ML-r²SCAN+rVV10 predicts that Al and Hf on each other's sites in Hf4Al3 (P6/mmm) (charge: 0) has a total energy change on exchanging the positions of two nearby atoms of 2.82 eV.
ML-DFT-r2SCAN predicts that strontium orthogermanate (P2_1/m) has an electronic dielectric constant of 3.02.
ML-DFT-r2SCAN gives Mn2LiAs(112) surface (P-4m2) a surface energy of 0.75 J m-2.
an ML model of a dielectric-dependent hybrid+SOC gives a β-AlGaO3/β-AlIn0.25Ga0.75O3 heterostructure, (001) orientation, at the in-plane lattice constant of β-Lu2O3 (remark: this method failed a lab check) a VBO (β-AlGaO3 − β-AlIn0.25Ga0.75O3) of 0.07 eV.
ML-DFT-r2SCAN gives DySeI (P2_1/c) an electronic dielectric constant of 5.23.
ML-DFT-r2SCAN predicts that Pt4Ni3Cr2 (C2/m) has a formation energy per atom of -0.21 eV per atom.
ML-DFT-r2SCAN gives amorphous InSiTe (atomic ratio In:Si:Te = 15:37:48) (remark: a learned potential made the glass) a static dielectric constant ε0 of 17.1.
ML-DFT-r2SCAN predicts that a MgCu2/Si(100) stack has an interfacial energy of 0.70 J m-2.
ML-HSE06+SOC predicts that InAs0.1875P0.8125/InAs on GaAs(001) (remark: this method failed a lab check) has a CBO (InAs − InAs0.1875P0.8125) of -0.37 eV.
ML-r²SCAN+rVV10 with HSE06 band edges gives Cr(100)/monolayer GaSe (remark: this method failed a lab check) an electron Schottky barrier of 1.64 eV.
ML-DFT-r2SCAN predicts that amorphous SiO2/HfO2 with a mixed-oxide dipole layer (75% V, 25% B) (remark: a learned potential made the glass; this method failed a lab check; the HfO2 is largely crystalline) has a ΔVT of -0.206 V.
ML-r²SCAN+rVV10 with HSE06 band edges gives TaTe2(20-1) [C2/m] on BaSnO3(100) [Pm-3m] (remark: this method failed a lab check) an electron Schottky barrier of 1.01 eV.